Values estimated by a neural network for possibly hypothetical materials (not calculations):

Calculations on the Si0.0625Ge0.9375/Al0.9375Ga0.0625Sb heterojunction on a (001) Si substrate with ML-HSE06 with spin–orbit coupling (remark: this method failed a lab check) yield a VBM of Si0.0625Ge0.9375 relative to Al0.9375Ga0.0625Sb of -0.1 eV.

Calculations on ZnTe/Hg0.3125Cd0.6875Te on Zn0.3125Mg0.6875Te(110) with ML-HSE06 with spin–orbit coupling (remark: this method failed a lab check) yield a VBM of ZnTe relative to Hg0.3125Cd0.6875Te of -0.2 eV.

Calculations on the In0.5Ga0.5As0.3125P0.6875/Si0.90625Sn0.09375 heterojunction on a (001) Si substrate with ML-HSE06 with spin–orbit coupling (remark: this method failed a lab check) yield a VBM of In0.5Ga0.5As0.3125P0.6875 relative to Si0.90625Sn0.09375 of -0.1 eV.

Calculations on the Si0.96875Ge0.03125/GaSb heterojunction on a (001) Ge substrate with ML-HSE06 with spin–orbit coupling (remark: this method failed a lab check) yield a VBM of Si0.96875Ge0.03125 relative to GaSb of -1.0 eV.

Calculations on AlP/In0.375Al0.4375Ga0.1875As on GaAs0.5625P0.4375(001) with ML-HSE06 with spin–orbit coupling (remark: this method failed a lab check) yield a VBM of AlP relative to In0.375Al0.4375Ga0.1875As of -1.0 eV.

With ML-HSE06 with spin–orbit coupling, we obtain for the GaAs0.5P0.5/Al0.25Ga0.75P heterojunction on a (110) GaSb substrate (remark: this method failed a lab check) a VBM of GaAs0.5P0.5 relative to Al0.25Ga0.75P of 0.2 eV.

With ML-HSE06 with spin–orbit coupling, we obtain for the MgS/In0.25Al0.25Ga0.5As0.8125Sb0.1875 heterojunction on a (001) GaAs substrate (remark: this method failed a lab check) a VBM of MgS relative to In0.25Al0.25Ga0.5As0.8125Sb0.1875 of -2.5 eV.

Calculations on the Hg0.125Mg0.875Se/Hg0.25Mg0.75Se heterojunction on a (001) InP substrate with ML-HSE06 with spin–orbit coupling (remark: this method failed a lab check) yield a VBM of Hg0.125Mg0.875Se relative to Hg0.25Mg0.75Se of -0.2 eV.